Properties predicted by machine learning for real and hypothetical materials:

[ML-r²SCAN] C12H14N4O2 in P2_1/c, no. 14, temperature: 300: isotope-pure κph at T = 300 K, averaged over directions (BTE, r2SCAN) = 1.76 W/m·K
[ML-r²SCAN] Sn8Ge4Te6Se3S3 in P-1, temperature: 300: isotope-pure κph at T = 300 K, averaged over directions (BTE, r2SCAN) = 0.84 W/m·K
[ML-r²SCAN] Cd4 Li4 Se8 Si3 Te4 in Cm, no. 8: isotope-pure κph at T = 300 K, averaged over directions (BTE, r2SCAN) = 1.85 W/m·K
[ML-r²SCAN] Ag2 Ga2 O1 S3 in C2, no. 5, at T = 300 K: lattice thermal conductivity without isotope scattering = 0.72 W/m·K
[ML-r²SCAN+rVV10] K2SrUTe4 in P2/m: isotope-pure κph at T = 300 K, averaged over directions (BTE, r2SCAN) = 2.00 W/m·K
[ML-r²SCAN] Bi1 La1 O4 in P2_1, no. 4, at T = 300 K: lattice thermal conductivity without isotope scattering = 3.19 W/m·K
[ML-r²SCAN] Li2 O6 Te1 Zr1 in R3, no. 146, at T = 300 K: lattice thermal conductivity without isotope scattering = 7.4 W/m·K
[ML-r²SCAN] Na3 O1 Sb1 in P1, no. 1: isotope-pure κph at T = 300 K, averaged over directions (BTE, r2SCAN) = 0.95 W/m·K
[ML-r²SCAN+rVV10] Rb2 S3 Se3 Si2 Zr1 in P-6, no. 174: isotope-pure κph at T = 300 K, averaged over directions (BTE, r2SCAN) = 1.02 W/m·K
[ML-r²SCAN+U] Cr2 Ho2 Mo1 O14 S2 in P-1, no. 2, at T = 300 K: lattice thermal conductivity without isotope scattering = 2.43 W/m·K
[ML-r²SCAN+U] Ba1 Mn2 O14 P3 Sb1 in P-4m2, no. 115, at T = 300 K: lattice thermal conductivity without isotope scattering = 2.75 W/m·K
[ML-r²SCAN+rVV10] Bi1 Hg1 Rb1 Te3 in Cmcm, no. 63, temperature: 300: isotope-pure κph at T = 300 K, averaged over directions (BTE, r2SCAN) = 0.50 W/m·K
[ML-r²SCAN] Sr2CuO2Se in P4/mmm, at 300 K: lattice thermal conductivity without isotope scattering = 5.9 W/m·K
[ML-r²SCAN] As2 Ga1 Na3 in P2_1, no. 4, at T = 300 K: lattice thermal conductivity without isotope scattering = 0.98 W/m·K
[ML-r²SCAN] NiHg2SnS4 in Pmn21, at 300 K: lattice thermal conductivity without isotope scattering = 0.90 W/m·K
[ML-r²SCAN] MgZn3Sn8O20 in P-3, at 300 K: lattice thermal conductivity without isotope scattering = 7.5 W/m·K
[ML-r²SCAN] Ca5Ta4O15 in P-3m1, at 300 K: lattice thermal conductivity without isotope scattering = 2.79 W/m·K
[ML-r²SCAN+rVV10] As2 Be1 Ca1 Mg1 in C2/c, no. 15, temperature: 300: isotope-pure κph at T = 300 K, averaged over directions (BTE, r2SCAN) = 4.7 W/m·K
[ML-r²SCAN] Ba1 O3 Pt1 in Cmcm, no. 63, temperature: 300: isotope-pure κph at T = 300 K, averaged over directions (BTE, r2SCAN) = 19.2 W/m·K
[ML-r²SCAN] Bi2 Cl4 S1 in Pnma, no. 62, at T = 300 K: lattice thermal conductivity without isotope scattering = 0.62 W/m·K
[ML-r²SCAN+rVV10] Mg6 N1 P3 in R-3, no. 148, at T = 300 K: lattice thermal conductivity without isotope scattering = 4.4 W/m·K
[ML-r²SCAN] Bi1 Ca2 O6 Ta1 in Pc, no. 7: isotope-pure κph at T = 300 K, averaged over directions (BTE, r2SCAN) = 1.67 W/m·K
[ML-r²SCAN] Li2BeCdGe2P14N4 in P-1: isotope-pure κph at T = 300 K, averaged over directions (BTE, r2SCAN) = 4.7 W/m·K
[ML-r²SCAN+rVV10] Cl1 O4 Pb4 Rb1 in P4/n, no. 85, at T = 300 K: lattice thermal conductivity without isotope scattering = 1.15 W/m·K